Compound, Symmetry, Functional, Remark, Estimated bandgap energy [eV]
CaRuRhC2, I-4m2, ML-r²SCAN, -, 0.0
triclinic intermetallic Ca6PdPtAu2, P1, ML-r²SCAN, -, 0.0
monoclinic intermetallic Ta3TiAl2Mo, C2/m, ML-r²SCAN, -, 0.0
monoclinic lanthanum scandium oxide (LaSc5O9), Cm, ML-r²SCAN+rVV10, -, 3.6
LiC7Sn3, Pc, ML-r²SCAN, -, 0.0
BaHf9Fe4F50, Fmm2, ML-r²SCAN+U, -, 3.8
orthorhombic intermetallic Sc11Ti2Al11Ga5, Cmcm, ML-r²SCAN, -, 0.0
TcFe2P, I-4, ML-r²SCAN, -, 0.0
Ca2Y2In4Ga2Ru, Pccm, ML-r²SCAN, -, 0.0
tetragonal hafnium indium tin carbide (Hf10In6Sn2C9), P-42m, ML-r²SCAN, -, 0.0
orthorhombic intermetallic TmZn3, Pnma, ML-r²SCAN, 4f levels left out, 0.0
tetragonal BaSrAl3SbRh4, P4/nbm, ML-r²SCAN, -, 0.0
monoclinic ZrSiGeRuO8, P2/m, ML-r²SCAN, -, 0.6
Ca3Cu3(BO3)4, I-43d, ML-r²SCAN+rVV10, -, 1.5
tetragonal intermetallic Ir3Zn, P4/mbm, ML-r²SCAN, -, 0.0
tetragonal titanium nickel germanide (TiNi9Ge2), P4/mmm, ML-r²SCAN, -, 0.0